ML estimates for possibly hypothetical materials (not first-principles results).

[ML-DFT (r2SCAN)] amorphous SiO₂/HfO₂ interface modified by an oxide layer of 75 at.% Al and 25 at.% Cs on a cation basis (remark: a learned potential made the glass; this method failed a lab check; the HfO2 is largely crystalline): threshold shift = -0.529 V
[ML-r²SCAN+rVV10 with HSE06 band edges] NbS₂–HfSe₂ monolayer interface (remark: this method failed a lab check): electron barrier = 1.19 eV
[an ML model of a dielectric-dependent hybrid + spin-orbit coupling] PbZrO₃–LaSc₀.₇₅In₀.₂₅O₃ heterointerface (substrate: LaScO₃(001)) (remark: this method failed a lab check): hole barrier from the first layer into the second = 0.86 eV
[ML-r²SCAN+U] Co3PHO3F4 (P-1) (remark: without LO-TO splitting): highest zone-center phonon frequency = 2939 cm-1
[ML-r²SCAN+rVV10] Sc3S5 (C2): formation energy = -2.03 eV/atom
[ML-DFT (r2SCAN)] Sc₂Hf₁₃Rb₃N₁₈ (Pm3̄m, No. 221): phonon-limited resistivity at 300 K = 27.4 μΩ cm
[ML-r²SCAN+rVV10] SnAg₃Mg₃K₆Se₉ (P1̄, No. 2): mean electron effective mass = 1.58 m_e
[ML-DFT (r2SCAN)] GaCsSe₂ (P4₃2₁2, No. 96): electronic permittivity by r2SCAN = 4.38
[ML-r²SCAN+U] MnNb₂Ti₃P₆O₂₄ (P1, No. 1): mean electron effective mass = 29 m_e
[ML-r²SCAN+rVV10] amorphous titanium hafnium yttrium silicon oxide (Hf/(Ti+Hf+Y+Si) = 0.25, Y/(Ti+Hf+Y+Si) = 0.23, Si/(Ti+Hf+Y+Si) = 0.08) (remark: a learned potential made the glass): density = 5.61 g/cm³
[ML-DFT (r2SCAN)] Bi₂InV₄GdO₁₆ (P3̄m1, No. 164): hole mass = 2.65 m_e
[ML-hybrid DFT (HSE06)] K₈InAl₁₇N₄₂ (Pm, No. 6): estimated band gap = 3.33 eV